Surrogate-model predictions for materials that may not exist (not simulated directly)

With ML-r2SCAN, we obtain for a neutral vacancy on the Ti sublattice in titanium diboride (TiB2) (space group No. 191) (under titanium-rich conditions) a formation energy E_f of 5.44 eV.
With ML-r2SCAN+rVV10, we obtain for Hf5Se2 (space group No. 139) a B0 of 79 GPa.
Calculations on a Cd dopant on a Sc site in YSc3O6 (space group No. 11) with an ML model of the study of a defect (r2SCAN, against HSE06's band edges, with one trapped carrier's self-interaction removed) (remark: further charges may be stable) yield a defect formation energy for a midgap Fermi level, minimized over the allowed atomic chemical potentials of 0.24 eV.
Calculations on C5H6N6 (space group No. 13) with ML-r2SCAN+rVV10 yield a predicted band-gap energy of 3.73 eV.